Neural-network predictions (not simulated directly)

With ML-r²SCAN+U and HSE06, we obtain for KNaMnO2 (space group No. 66) a static relative permittivity of 11.8.

Calculations on Ba5Pt2Zn5 (space group No. 12) with ML-r2SCAN meta-GGA yield a plasma frequency of 2.68 eV.

Calculations on amorphous Si0.61Sr0.19Ti0.11Ta0.09O1.281N0.383 with an ML model of a learned potential yield a density ρ of 3.58 g/cm3.

With ML-r²SCAN+rVV10 with HSE06 band edges, we obtain for trigonal Te(10-10) covered by orthorhombic MgTe2O5(010) a VBM of MgTe2O5 relative to Te of -1.48 eV.

Calculations on GaN(000-1) covered by V5Si3 with ML-r²SCAN with HSE06 band edges (remark: this method failed a lab check) yield a φ_Bn of 0.61 eV.

With ML-r²SCAN with HSE06 band edges, we obtain for 3C-SiC(110) covered by LaGe (remark: this method failed a lab check) a φ_Bn of 0.62 eV.

With ML-HSE06 hybrid DFT, we obtain for the (10-2) facet of FrKRb2O2 (space group No. 14) (from the bulk band edges) an ionization potential (IP) of 2.08 eV.

Calculations on K2LaBiTe4 (space group No. 10) with ML-G0W0 with spin-orbit coupling yield an estimated energy band gap of 1.99 eV.

With ML-r2SCAN meta-GGA, we obtain for a neutral Mg vacancy in MgFeF6 (space group R-3) (Mg-rich) a formation energy E_f of 12.13 eV.

Calculations on amorphous Si0.75Zr0.15Ba0.1O0.815N0.723 with ML-r²SCAN with HSE06's shift (remark: a learned potential made the glass; this method failed a lab check) yield an estimated Tauc gap of 3.82 eV.

Calculations on a palladium-on-silicon substitution in Fe2TiSi (space group No. 225) (Δμ at the growth limit of lowest defect ΔH_f) with ML-r²SCAN with HSE06 band edges (remark: further charges may be stable) yield a formation energy for E_F in the middle of the band gap of 2.71 eV.

Calculations on F on Se's site in Cu2CdSiTeSe3 (space group Cm) with ML-HSE06 hybrid DFT (remark: further charges may be stable) yield a donor level (+1/0) above E_v of 1.36 eV.

With ML-HSE06 hybrid DFT, we obtain for Zr3TiGe4O12 (space group No. 6) a static relative permittivity of 17.0.

Calculations on the (101) facet of Ba3Pt2Sn7 (space group No. 65) with ML-r2SCAN meta-GGA yield a WF of 3.40 eV.

With ML-r²SCAN+rVV10, we obtain for amorphous (TeO2)0.576(TiO2)0.199(BaO)0.178(Ta2O5)0.047 (remark: a learned potential made the glass) a density ρ of 5.44 g/cm3.

With ML-r²SCAN+rVV10 with HSE06 band edges, we obtain for PtGeS(010) (Pca21) contacted by cubic Pt(100) (remark: this method failed a lab check) a φ_Bn of 0.52 eV.